{"formula": "Lu2W4O15", "sg": "P21/c", "xc": "ML-r2SCAN with spin–orbit coupling", "linear spin-splitting coefficient for holes [eV Å]": 0.000}
{"formula": "AlAsS4", "sg": "#82", "xc": "ML-r2SCAN+rVV10 and r2SCAN", "magnitude of the hydrostatic piezoelectric coefficient dh [pC/N]": 0.1}